Surrogate-model predictions

With ML-r2SCAN+rVV10, we obtain for tetragonal CdSiAs2(101) on trigonal CuScS2(11-20) a work of separation of 0.5 J/m².
Calculations on cubic BaMoO3(100) on cubic Nb3Pt(100) with ML-r2SCAN+rVV10 yield a work of separation of 3.3 J/m².
With ML-r2SCAN+rVV10, we obtain for the Na(110)/zinc blende-structured SiC(110) interface (remark: this method failed its lab check) a work of separation of 1.2 J/m².
With ML-r2SCAN+rVV10, we obtain for R-3m Bi(01-12) on Pm-3n Cr3Si(110) a work of separation of 3.2 J/m².
With ML-r2SCAN+rVV10, we obtain for cubic GaP(110) on rhombohedral Sr2NI(11-20) a work of separation of 0.7 J/m².
With ML-r2SCAN+rVV10, we obtain for cubic BaNbO3(100) on cubic VFeSb(100) (remark: this method failed a lab check: work of separation) a work of separation of 2.2 J/m².
With ML-r2SCAN+rVV10, we obtain for TiSi2(010) [Fddd] on tetragonal FePt(100) a work of separation of 4 J/m².
Calculations on orthorhombic AgCuS(001) on cubic Ge(111) with ML-r2SCAN+rVV10 yield a work of separation of 1.7 J/m².
Calculations on cubic Au(111) on cubic ScNi2(100) with ML-r2SCAN+rVV10 yield a work of separation of 3.2 J/m².
With ML-r2SCAN+rVV10, we obtain for tetragonal HgCdTe2(001) [zincblende (100)] on tetragonal Ba2ZrO4(001) a work of separation of 0.4 J/m².
Calculations on P63/mmc ZrNi3(10-10) on P63/mmc Co(10-10) with ML-r2SCAN+rVV10 yield a work of separation of 4.1 J/m².
Calculations on I-42m Cu2HgGeS4(001) on P-43m Cu3TaSe4(100) with ML-r2SCAN+rVV10 yield a work of separation of 0.7 J/m².
Calculations on P6/mmm AlB2(0001) on P-3m1 MgO2H2(0001) with ML-r2SCAN+rVV10 (remark: this method failed a lab check: work of separation) yield a work of separation of 0.5 J/m².
Calculations on cubic CoSi(100) on cubic YNiBi(100) with ML-r2SCAN+rVV10 (remark: this method failed a lab check: work of separation) yield a work of separation of 2.8 J/m².
Calculations on Cccm SrGa2Te4(010) on R-3m RbTbS2(0001) with ML-r2SCAN+rVV10 yield a work of separation of 0.8 J/m².
Calculations on rhombohedral BaTiF6(01-12) on cubic BaTe(100) with ML-r2SCAN+rVV10 yield a work of separation of 0.4 J/m².